# Predictions of a model fitted to DFT for known or invented materials (not first-principles results)

Calculations on PbHfO3/KNbO3 on Ba0.5Pb0.5TiO3(001) with an ML model of a dielectric-dependent hybrid with spin–orbit coupling (remark: this method failed a lab check) yield a conduction band offset of the second layer with respect to the first layer of -1.0 eV.